CaNi6O12V2Zr (P4/mmm) was studied in ML-r2SCAN, where its Curie–Weiss temperature equals -300 K.
BeMnO2 (beryllium manganese oxide) (Fd-3m) was studied in ML-r2SCAN, where its Curie–Weiss temperature equals -444 K.